Machine-learning estimates, not calculations

{"formula": "Cmcm HfGe2(010) on P63mc GaN(10-10)", "xc": "estimated r²SCAN+rVV10", "remark": "this method failed a lab check: work of separation", "work of separation [J/m²]": 2.11}
{"formula": "Ni(001) on B-ended ScB2(11−21) (aluminium diboride structure)", "xc": "estimated r²SCAN+rVV10", "remark": "this method has passed no lab check, and failed one on pairs that react", "work of separation [J/m²]": 4.89}
{"formula": "film of GdAlO3 (001) (Pnma) on HfSe3 (001) (P21/m)", "xc": "estimated r²SCAN+rVV10", "work of separation [J/m²]": 0.59}
{"formula": "film of PdCoO2 (01-12) (R-3m) on LiRhO2 (10-14) (R-3m)", "xc": "estimated r²SCAN+rVV10", "remark": "this method failed a lab check: work of separation", "work of separation [J/m²]": 2.23}